The following values are all machine-learning estimates of the named functional's results, rather than calculations or measurements. Some random noise has been added.

If surrogate r2SCAN is used for N substituting for Ge at the interface that Ge(001) forms with Ni2Ga3 (remark: an idealized interface), the resulting interface segregation energy is -1.6 eV.
For interstitial Cu bound to the vacancy-dopant cluster Te2V in germanium, the interstitial detachment energy (cost of moving the added interstitial far from the cluster, all species neutral) expected from surrogate HSE06 is 2.4 eV.
The short answer is that the surrogate r2SCAN dopant segregation energy (positive if the dopant prefers the semiconductor interior to every interface site) for Na at an interstitial site at the interface of Pt2Ge on Ge(001) (remark: an idealized interface) is about -1.5 eV.
Within surrogate HSE06, the interstitial trapping energy for the complex formed when a single Nb interstitial joins the vacancy-dopant cluster Se3V in germanium (remark: all defects neutral) comes to 1.89 eV.
Density functional theory with surrogate HSE06 puts the neutral-pair binding energy for rutile TiO2 containing one Mg atom in place of a host Ti atom and Cr occupying one Ti site as nearest neighbours at 1.83 eV.
Surrogate HSE06 | Sn at a site normally held by Si immediately neighbouring one Pt atom in place of a host Ge atom in SiGe | neutral complex binding energy | about 0.3 eV
Within surrogate HSE06, the binding energy (neutral pair relative to its separate neutral parts, positive if bound) for the C_O substitutional defect and one Zn atom in place of a host Al atom side by side in rhombohedral LaAlO3 comes to 0.24 eV.
Within the surrogate HSE06 approximation, the defect-pair binding energy for a complex of an extra N atom between lattice sites and a single Hf interstitial at nearest-neighbour separation in silicon (remark: all defects neutral) takes the value 2.5 eV.
Going by surrogate HSE06, the defect-defect binding energy for substitutional Sn paired with Ni at an interstitial site at nearest-neighbour distance in Si (Fd-3m) (remark: all defects neutral) should be 0.6 eV.
The value we adopt for the surrogate HSE06 trapping energy (energy released when the neutral cluster binds one more neutral interstitial) of a vacancy decorated with two Se on adjacent substitutional sites in germanium with Pt at an interstitial site attached is about 2.5 eV.
The surrogate r2SCAN value of the segregation energy for interstitial Al at the interface that Si(111) forms with Pt2Sn3 (remark: an idealized interface) is -3.0 eV.
Within the surrogate HSE06 approximation, the stepwise interstitial binding energy for germanium containing an extra Al atom between lattice sites attached to a vacancy with one Bi on neighbouring lattice sites (remark: all defects neutral) takes the value 4.29 eV.
System: the Cu(111)/corundum-type Al2O3(11-20) stack with a sheet density of 7.5e14 H atoms per cm² between the layers (remark: not checked against measurements); functional: surrogate r2SCAN; relaxed work of adhesion: about 0.7 J/m2.
The surrogate HSE06 result for the total association energy (energy released when the vacancy and all dopants come together, all species neutral) of a monovacancy with one As and three S substituted in its first shell in Ge (Fd-3m) is 8.4 eV.
In this work, the defect-defect binding energy for a single N atom replacing Ge with the Nb_Ge substitutional defect as its nearest neighbour in SiGe, ordered as zinc blende (the real alloy is random) (remark: all defects neutral) at the surrogate HSE06 level is 1.4 eV.
